# Learned estimates of DFT results

With ML-DFT-r2SCAN, we obtain for paired Y-on-La and La-on-Y antisites in intermetallic LaY$_{2}$Mg$_{9}$ (R$\bar{3}$m, no. 166) (charge: 0) a defect formation energy E$_{form}$ of a closely spaced antisite pair of 0.03 eV. Calculations on paired Eu-on-Li and Li-on-Eu antisites in europium lithium silicide EuLiSi (Pnma, no. 62) (charge: 0) with ML-DFT-r2SCAN yield a defect formation energy E$_{form}$ of a closely spaced antisite pair of 1.55 eV.